Surrogate-model predictions

rhombohedral Hg3ZrBi8 (space group R-3m) by ML-HSE → estimated E_gap 0.00 eV
monoclinic Li8Cd3TiTe8S4 (space group Cm) by ML-HSE → estimated E_gap 1.32 eV
orthorhombic NbSb3F6 (space group Imm2) by ML-HSE → estimated E_gap 0.89 eV
hexagonal Zn3In6Sn3Hg3Sb2P16 (space group P6_3/m) by ML-HSE → estimated E_gap 0.74 eV
cubic Ra16Lu8Ta7VO48 (space group Fm-3m) by ML-PBE0 → estimated E_gap 4.17 eV
monoclinic Ho3NbO7 (space group P2_1/c) by ML-HSE (remark: 4f levels left out) → estimated E_gap 4.54 eV
BeB12C2 (space group R-3m) by ML-G0W0 with spin-orbit coupling → estimated E_gap 2.39 eV
tetragonal Sc16CrAl47 (space group I4/mmm) by ML-HSE → estimated E_gap 0.00 eV
RaOsCl6 (space group C2/c) by ML-HSE → estimated E_gap 1.70 eV
monoclinic Ca6Si2Ge3P3Br7 (space group P2_1) by ML-G0W0 with spin-orbit coupling → estimated E_gap 1.95 eV
orthorhombic Sc12Bi7Te4As (space group Cmcm) by ML-HSE → estimated E_gap 0.00 eV
cubic Gd3YO6 (space group Ia-3) by ML-HSE → estimated E_gap 5.11 eV
cubic Y3S4 (space group I-43d) by ML-HSE → estimated E_gap 0.00 eV
triclinic H4PtPb2BrCl (space group P-1) by ML-HSE → estimated E_gap 2.17 eV
tetragonal Ca30ZnFeO32 (space group P4/mmm) by ML-HSE → estimated E_gap 3.60 eV
SnTe3O8 (space group Ia-3) by ML-HSEsol → estimated E_gap 4.75 eV
trigonal ordered W0.5Mo0.5Te0.5Se0.5S (space group P3m1) by ML-HSE → estimated E_gap 0.13 eV
cubic TiNp3O10 (space group Fd-3m) by ML-HSE → estimated E_gap 2.20 eV
orthorhombic CrV2Te2Se4 (space group Imm2) by ML-HSE → estimated E_gap 0.00 eV
Al9Ga3Rh4 (space group P21/c) by ML-HSE → estimated E_gap 0.00 eV
tetragonal Ca4Sb2O (space group I4/mmm) by ML-G0W0 with spin-orbit coupling → estimated E_gap 1.86 eV
Bi2ScSe4Br (space group C2/m) by ML-HSE → estimated E_gap 1.88 eV
monoclinic Ba8Ca3Zn3O22 (space group C2/m) by ML-HSE → estimated E_gap 4.12 eV
hexagonal Zn(OH)Br (space group P6_3mc) by ML-HSE → estimated E_gap 3.99 eV
Sb2Si3O9 (space group P63/m) by ML-DD-r2SCANH with spin-orbit coupling → estimated E_gap 6.73 eV
cubic K2YAgF6 (space group Fm-3m) by ML-HSE → estimated E_gap 4.75 eV
hexagonal La3(TeO6)(BO3) (space group P6_3/m) by ML-HSE → estimated E_gap 5.30 eV
orthorhombic ordered AgGa0.5Al0.5O2 (space group Pnnm) by ML-PBE0 → estimated E_gap 3.12 eV
monoclinic CsAuPSeO2 (space group C2/m) by ML-HSE → estimated E_gap 2.69 eV
monoclinic Hf2Ni2GaSb (space group P2_1) by ML-evGW0 → estimated E_gap 0.63 eV
monoclinic SrNi4As6 (space group C2/c) by ML-GW (G0W0 from HSE06) → estimated E_gap 0.27 eV
cubic MgTl2O4 (space group Fd-3m) by ML-HSE → estimated E_gap 1.71 eV